LiSr4(BO3)3 (Ama2); ML-r²SCAN; m_e* 0.6 m0
Ba2Pd4AgGa3 (P-4m2); ML-r²SCAN; plasma frequency ω_p 4.2 eV
Zn in the Pd matrix (T = 400 K); ML-r²SCAN; grain boundary segregation free energy -0.1 eV
Y3Hf3Co2N4 (P1); ML-r²SCAN; plasma frequency ω_p 1.8 eV